# Output of a DFT surrogate for known or invented materials

NaTaO3/K0.5Na0.5Nb0.5Sb0.5O3 on KNbO3(001)
functional: an ML model of a dielectric-dependent hybrid + SOC
remark: this method failed a lab check
conduction band step from NaTaO$_{3}$ to K$_{0.5}$Na$_{0.5}$Nb$_{0.5}$Sb$_{0.5}$O$_{3}$: 0.1 eV

CuAlBrCl$_{3}$ [P1]
functional: ML-r²SCAN+rVV10
hole mass: 11 m_0